{"compound": "Y2CdSe4 (103) surface", "space_group": "I-4m2, tetragonal", "method": "ML-r²SCAN+rVV10", "surface energy [J/m²]": 0.72}
{"compound": "Pd5Pt3 (114) surface", "space_group": "Immm, orthorhombic", "method": "ML-r²SCAN", "surface energy [J/m²]": 1.65}
{"compound": "K2LiMnH6 (100) surface", "space_group": "Fm-3m, cubic", "method": "ML-r²SCAN", "surface energy [J/m²]": 0.36}
{"compound": "Ti2CoRh2CuAl2 (111) surface", "space_group": "P-4m2, tetragonal", "method": "ML-r²SCAN", "surface energy [J/m²]": 2.32}
{"compound": "Al2Ni6Pt9F (130) surface", "space_group": "Cc, monoclinic", "method": "ML-r²SCAN", "surface energy [J/m²]": 1.72}
{"compound": "NiSn26C27", "space_group": "F-43m", "system": "(311) surface", "method": "ML-r²SCAN", "surface energy [J/m²]": 1.63}
{"compound": "YAuAl", "space_group": "Pnma", "system": "(001) surface", "method": "ML-r²SCAN", "surface energy [J/m²]": 1.57}
{"compound": "AgScO2 (111) surface", "space_group": "P21/c, monoclinic", "method": "ML-r²SCAN", "surface energy [J/m²]": 0.93}
{"compound": "Se6Ga7Ta (21-30) surface", "space_group": "R-3, rhombohedral", "method": "ML-r²SCAN", "surface energy [J/m²]": 0.19}
{"compound": "CaSn2P2 (11-20) surface", "space_group": "R3m, rhombohedral", "method": "ML-r²SCAN", "surface energy [J/m²]": 0.74}
{"compound": "ordered CuAlTe1.5Se0.5 (20-1) surface", "space_group": "C2, monoclinic", "method": "ML-r²SCAN", "surface energy [J/m²]": 0.42}
{"compound": "Ba4ZrN4 (111) surface", "space_group": "P-1, triclinic", "method": "ML-r²SCAN", "surface energy [J/m²]": 0.53}